Output of a DFT surrogate for real and hypothetical materials (not first-principles results):

1. Ba$_4$SbAsO (space group I4mm), 300 K: ML-r²SCAN+rVV10 median heat-carrier lifetime 7 ps
2. MoO$_3$ (space group P2$_1$/c), 300 K: ML-r²SCAN c-axis phonon thermal conductivity k$_{ph}$ 6 W/mK
3. YBiTe3 (space group P21/m): ML-r²SCAN Debye temperature (Θ$_D$) 149 K
4. SiInIr2 (space group P1): ML-r²SCAN P(E$_F$) 4 %